A fitted model's guesses for materials that may not exist (not first-principles results):

We ran ML-DFT-r2SCAN on Au₂SnZnLa₁₆N₄ (space group P6̄) and found that its energy of the lowest-lying plasmon is 10.9 eV.
We ran ML-DFT-r2SCAN on Sc₂RbGePd (space group P2₁/m) and found that its 33 component of the elastic stiffness tensor in Voigt notation is 59 GPa.
When Pt₃Nb₂ (space group C222₁) is calculated with ML-DFT-r2SCAN, the magnetic moment is 0.000 μ_B/atom.
When Ga₃YCaOS₆ (space group P2₁) is calculated with ML-DFT-r2SCAN, the maximum shear piezoelectric coefficient d is 6.8 pC/N.
We ran ML-r²SCAN+rVV10 on CrMg₄Y₂Te₈ (space group Pm3̄) and found that its SOC-corrected formation energy is -1.09 eV per atom.
We ran ML-DFT-r2SCAN on Nd₂KHO₃ (space group Immm) (at 300 K) and found that its ω at 90% κph accumulation is 179 1/cm.
When La2Pt4Ga3Sn (space group P-4m2) is calculated with ML-DFT-r2SCAN, the bulk modulus −V(∂P/∂V) is 122 GPa.
When Ir₂VScSb₂ (space group Pmn2₁) is calculated with ML-r²SCAN+SOC, the valence-band spin splitting Δv is 0.04 meV.